Machine-learning estimates, not calculations

Q: What does ML-predicted r²SCAN+rVV10 give for orthorhombic Ti3B4(001) with a cubic CoSi2(110) overlayer?
A: The work of separation is 3.7 J/m².

Q: What does ML-predicted r²SCAN+rVV10 give for hexagonal Cr2AlC(0001) with a fcc Pd(111) overlayer?
A: The work of separation is 6.1 J/m².